Properties predicted by machine learning:

Within ML-r2SCAN, Zr2NbPd [P4/mmm] is found to have an interband part of Im ε(ω) at a photon energy of 1 eV of 47.3. Within ML-r2SCAN+rVV10 with HSE06 band edges, praseodymium on the indium site in In2 S1 Se2 [I41md, tetragonal] (at the allowed chemical potentials that minimize its formation energy) (remark: further charges may be stable) is found to have a formation energy in the +2 charge state with the Fermi level at the valence band maximum of 1.41 eV. FrHfSi2O8 [I-4m2] was studied in ML-r2SCAN, where its elastic constant C44 equals 33.7 GPa. Within ML-r2SCAN, Ba6AlIr2O12 [P4/mmm] is found to have a vibrational free energy at 200 K of 35.6 meV/atom. Within ML-r2SCAN, VCu [Pmma] is found to have an ε″(633 nm) of 25.5. Within ML-r2SCAN, La2ScZn [P4/nmm] is found to have an absorption cross section per particle volume (C_abs/V) for a small sphere immersed in water, 400 to 700 nm of 17.0 μm²/μm³. Within ML-r2SCAN, Sc6CGe5 [C2/m] is found to have an absorption cross section per particle volume (C_abs/V) for a small sphere immersed in water, 400 to 700 nm of 13.8 μm²/μm³. Within ML-r2SCAN, CuNi2Pt [P4/mmm] is found to have a ΘD of 373 K. Within ML-r2SCAN, SrTi(TeO4)3 [R3c] is found to have a ΔE(VB1–VB2) of 0.002 eV. Within ML-r2SCAN, CeIrSi3 [I4mm] is found to have a K/G of 1.80. Y6Zr6Ga5C15 [R-3m] was studied in ML-r2SCAN, where its longitudinal elastic wave velocity (vl) equals 7.39 km s⁻¹. Within ML-r2SCAN, Ta4Rh3W2 [C2/m] is found to have a K/G of 2.81. a ZnF2(110) [P4_2/mnm]/TaON(111) [P2_1/c] junction was studied in ML-r2SCAN+rVV10 with HSE06 band edges, where its conduction-band edge of ZnF2 above that of TaON equals 0.67 eV. Sr2GdPb2MoO8 [P4/mbm] (at 300 K) was studied in ML-r2SCAN, where its frequency at which the normalised accumulated lattice thermal conductivity reaches 50% equals 46.1 cm⁻¹. AsNi4Al3 [R-3m] was studied in ML-r2SCAN, where its product of bulk resistivity and mean free path (ρ0λ) along the optimal axis equals 10.9 ×10⁻¹⁶ Ω m². VZnGe2 [P4/nmm] was studied in ML-r2SCAN, where its longitudinal elastic wave velocity (vl) equals 5.26 km s⁻¹. Sc2CuAl8 [P4/mmm] was studied in ML-r2SCAN, where its R at λ = 633 nm equals 55.5 %. Fe4Co6Mo2O17 [P-42m] was studied in ML-r2SCAN+U, where its largest site-resolved magnetic moment equals 3.9 μB. Within ML-r2SCAN, La2PtAuAl4 [Amm2] is found to have a transverse sound velocity of 2.45 km s⁻¹. Rb3ReO5 [P-1] (at 300 K) was studied in ML-r2SCAN, where its percentage share of four-phonon interactions in the scattering of heat-conducting phonons equals 19.7. Within ML-r2SCAN, Ca4ZnPd6C2 [P2221] is found to have a formation energy with SOC of -0.52 eV atom⁻¹. K6O2BrCl [Cmmm] was studied in ML-r2SCAN+rVV10, where its isochoric specific heat capacity (298 K) equals 0.626 J/g·K. Sr4Ca2Co3N5 [R3] (at 300 K) was studied in ML-r2SCAN, where its heat-carrier mean free path (median) equals 32.2 nm. CsSmCdSe3 [Cm] was studied in ML-r2SCAN+rVV10 and r2SCAN, where its hole Fröhlich parameter αh equals 2.42.